Values estimated by a neural network for possibly hypothetical materials (not calculations):

InAlTeO6 in P321 by ML-r2SCAN → average electron effective mass 0.33 m0